single-layer InSe/Re(0001) interface by ML-r²SCAN+rVV10 with HSE06 band edges (remark: this method failed a lab check) => n-SBH 0.7 eV